Au3K2S2I (R-3m, rhombohedral) | ML-DFT-r2SCAN | electronic contribution to the dielectric constant from r2SCAN 4.74
SrBaBeSbP (Cmc21) | ML-DFT-HSE06 | high-frequency dielectric constant ε∞ 8.3
Li2YSiN3 (C2/m) | ML-DFT-r2SCAN | electronic contribution to the dielectric constant from r2SCAN 4.95
Nb4PbBa6O18 (R-3m, rhombohedral) | ML-DFT-r2SCAN | electronic contribution to the dielectric constant from r2SCAN 4.67
AlOF (P-6m2, hexagonal) | ML-DFT-r2SCAN | electronic contribution to the dielectric constant from r2SCAN 2.41
BiGaNaSb3 (Pnma, orthorhombic) | ML-PBEsol+U | high-frequency dielectric constant ε∞ 19.1
RuNiTi2Sb2 (I-42d, tetragonal) | ML-DFT-HSE06 | high-frequency dielectric constant ε∞ 18.1
Mg9Se10 (P-1, triclinic) | ML-r2SCAN+U and HSE06 | high-frequency dielectric constant ε∞ 5.91
FeBaO2 (P-421m, tetragonal) | ML-r2SCAN+U and HSE06 | high-frequency dielectric constant ε∞ 4.46
TaHfN3 (Pcca, orthorhombic) | ML-r2SCANh | high-frequency dielectric constant ε∞ 8.6
In2MnF6 (Imma, orthorhombic) | ML-r2SCAN and HSE06 | high-frequency dielectric constant ε∞ 2.68
Rb2WCl6 (C2/m) | ML-r2SCAN+U+rVV10 and HSE06 | high-frequency dielectric constant ε∞ 3.13
Ba2UCdO6 (Fm-3m) | ML-r2SCAN+U and HSE06 | high-frequency dielectric constant ε∞ 4.05
Tl(H2)(SH) (Pmc21) | ML-DFT-r2SCAN | electronic contribution to the dielectric constant from r2SCAN 4.29
Sr2Ti3O8 (C2/m) | ML-HSE06, on the structure from r2SCAN | high-frequency dielectric constant (HSE06) 4.08
Gd2CoSe2O14Te2 (P-1, triclinic) | ML-r2SCAN+U and PBEsol+U | high-frequency dielectric constant ε∞ 3.73
Ag2SiSeS2 (Cmc21, orthorhombic) | ML-DFT-r2SCAN | electronic contribution to the dielectric constant from r2SCAN 6.63
ZnMn3O10 (P1) | ML-DFT-HSE06 | high-frequency dielectric constant ε∞ 4.06
Mn3CdO6 (R3, rhombohedral) | ML-r2SCAN+U and HSE06 | high-frequency dielectric constant ε∞ 6.41
SiPoS (Cmmm, orthorhombic) | ML-r2SCAN and r2SCAN+rVV10 | high-frequency dielectric constant ε∞ 7.33
SnNa4Se4 (P-421c, tetragonal) | ML-DFT-HSE06 | high-frequency dielectric constant ε∞ 4.35
Li2C5S5·2H2O (C2/c, monoclinic) | ML-r2SCAN and r2SCAN+rVV10 | high-frequency dielectric constant ε∞ 3.52
WNa3O3N (Pmn21, orthorhombic) | ML-DFT-r2SCAN | high-frequency dielectric constant ε∞ 2.72
Mo3La2O12 (Pbcn, orthorhombic) | ML-DFT-HSE06 | high-frequency dielectric constant ε∞ 2.79